ML estimates for possibly hypothetical materials (not first-principles results):

With ML-r2SCAN, we obtain for HfIn₂Ir₅ (space group No. 55) an intraband plasma frequency of 2.88 eV.
Calculations on 1L-HfSe₂ contacted by 1T-TaS₂ with ML-r2SCAN+rVV10 yield an unrelaxed separation energy per unit area of 0.27 J/m^2.
With ML-r2SCAN, we obtain for O₅Sc₂Zn₂ (space group No. 62) a bulk elastic modulus of 154 GPa.
With ML-HSE06, we obtain for BiH₃La₂ (space group No. 12) an electronic part of the relative permittivity (ε_el) of 11.7.